# ML estimates (not calculations)

compound	space group	method	total magnetic moment per atom [μB/atom]
AuScS2	P6_3/mmc	ML-r2SCAN+rVV10	0.000